# Properties predicted by machine learning for real and hypothetical materials (not calculations)

[an ML model of the study of adsorption in HSE06+D4 (starting from r²SCAN's structures)] (10-12) Ta3LiN4 surface (space group P-3m1): H adsorption energy (HSE06+D4) = -1.12 eV
[ML-RPBE] (100) Sn3GeS4 surface (space group P1): energy of adsorption of CO (GGA-RPBE) = -0.02 eV
[ML-RPBE] Pd3Pb2S2 (space group R-3m), (0001) surface: energy of adsorption of CO (GGA-RPBE) = -0.27 eV
[ML-RPBE] Ca2Sb3Te (space group Cm), (100) surface: energy of adsorption of CH3 (GGA-RPBE) = 0.94 eV
[an ML model of the study of adsorption in HSE06 (starting from r²SCAN's structures)] Ti2Bi (space group P4/nmm), (001) surface: energy of adsorption of OH from the Heyd–Scuseria–Ernzerhof (HSE06) functional = -0.74 eV
[an ML model of the study of adsorption in HSE06+D4 (starting from r²SCAN's structures)] (10-14) HfThN2 surface (space group R-3m): S adsorption energy (HSE06+D4) = -2.60 eV
[ML-DFT (r2SCAN)] (10-1) ThCeSr12As7 surface (space group P21/m): r2SCAN-calculated adsorption energy E_ads for H2O = -1.04 eV
[an ML model of the study of adsorption in HSE06+D4 (starting from r²SCAN's structures)] (110) Rh6ZrY4Ge6 surface (space group Im-3m): F adsorption energy (HSE06+D4) = -2.76 eV
[ML-RPBE] (11-1) ScBi2Cs3S6 surface (space group C2/m): RPBE adsorption energy of H = 0.74 eV
[ML-DFT (r2SCAN)] (0001) Pd2Ni4Ru surface (space group R-3m): E_ads(C) from r2SCAN = 3.37 eV
[an ML model of the study of adsorption in HSE06+D4 (starting from r²SCAN's structures)] (102) Zr3Th9Li27NaS38 surface (space group C2): energy of adsorption of NH3 from the D4-corrected HSE06 hybrid functional = -1.26 eV
[an ML model of the study of adsorption in HSE06 (starting from r²SCAN's structures)] (101) Ag2Mo surface (space group Immm): energy of sulfur adsorption with the Heyd–Scuseria–Ernzerhof (HSE06) functional = -1.93 eV